Neural-network predictions for possibly hypothetical materials

potassium iron tungsten oxide (KFe2W3O12) (#2) by ML-HSE06 → estimated energy band gap 1.2 eV
calcium diiodide (#136), (101) facet by ML-r²SCAN → γ_surf 0.2 J/m^2
amorphous Nb2O5-P2O5-SiO2 (molar ratio 46.6:22.9:30.5) by ML-r2SCAN+rVV10 (remark: a learned potential made the glass) → density (d) 3.4 g/cm³
Pt3Pb–a-SiO2 interface by ML-r²SCAN (remark: a learned potential made the glass; this method failed a lab check) → WF_eff 4.3 eV
lithium niobium sulfide (LiNb2S3) (#164), (10-13) facet by ML-r²SCAN → γ_surf 0.7 J/m^2
IrBi2AgAl4Sr4 (#1) by ML-r²SCAN → rigidity modulus 26 GPa
Ga3Si3CO10 (#8) by ML-r²SCAN → mh* 13 m_e
Pt4Ir5In6MgHf4 (#187) by ML-r2SCAN, quasi-harmonic to first order → mean linear thermal expansion coefficient at room temperature from r2SCAN 9 ×10⁻⁶ K⁻¹
amorphous Se47Te35Ge18 by ML-r2SCAN+rVV10 (remark: a learned potential made the glass) → density (d) 4.8 g/cm³
MgKP3O9 (#188), point defect Ba_K, in the growth that favours it most by ML-r2SCAN with HSE06 band edges (remark: further charges may be stable) → defect formation energy at mid-gap 0.5 eV
Ga0.6875In0.3125P/In0.5Al0.375Ga0.125P interface, pseudomorphic on Si0.5Ge0.5(001) by ML-HSE06 + SOC (remark: this method failed a lab check) → conduction band offset ΔEc (positive if lower in In0.3125Ga0.6875P) -0.1 eV
C10H9Br4N3Pt (P21/m) by ML-r2SCAN+rVV10 → mh* 4 m_e
Ni2B on InAlP2(001) by ML-r2SCAN with HSE06 band edges (remark: this method failed a lab check) → n-type Schottky barrier 1.2 eV
LaSn3(100) [Pm-3m]/SnS2(0001) [P-3m1] interface by ML-r2SCAN+rVV10 (remark: this method failed a lab check) → work per unit area to separate the interface into two free surfaces 1.2 J/m^2
La2ZrO5 (Pnma), neutral O vacancy, O-rich by ML-r²SCAN → ΔEf 6.3 eV
Zr-Ti-Sn compound Zr11TiSn6 (#162), (11-20) facet by ML-r²SCAN → γ_surf 1.6 J/m^2
strontium neodymium oxide (SrNd2O4) (#91) by ML-HSE06 → high-frequency relative permittivity 3.6
yttrium tin iodide (YSnI5) (#12) by ML-r2SCAN+D4 → rigidity modulus 6 GPa
Gd(OH)S (Pnma), Cu on H's site by ML-r2SCAN with HSE06 band edges (remark: further charges may be stable) → E(0/-) - E_VBM 1.9 eV
Nb-Cu compound Nb3Cu4 (#139), neutral point defect V_Cu, Cu-rich by ML-r²SCAN → ΔEf 1.3 eV
Ca3Sc2Pd2C2F10 (P-1) by ML-r2SCAN+rVV10 → K0 66 GPa
Ce-Rh-Zn compound CeRhZn2 (#63), (311) facet by ML-r²SCAN → workfunction 3.4 eV
Ni-Zr-Sn compound Ni2ZrSn (#166) by ML-r²SCAN → formation enthalpy -0.5 eV/atom
magnesium cadmium sulfide (MgCdS2) (#156), point defect Cl_S by ML-r2SCAN+rVV10 with HSE06 band edges (remark: further charges may be stable) → E(0/-) - E_VBM 3.0 eV